Rough figures, taken from calculations and perturbed at random

compound, case, theory, remark, binding energy (positive if they attract) (Al_Hf(0) + La_Hf(+1) → Al_Hf–La_Hf(+1)) [eV]
polar orthorhombic HfO2, complex of aluminum in place of one hafnium atom and a lanthanum atom occupying a hafnium site, approximate HSE06, the host may rearrange around Al_Hf–La_Hf(+1); the host may rearrange around La_Hf(+1), 1.5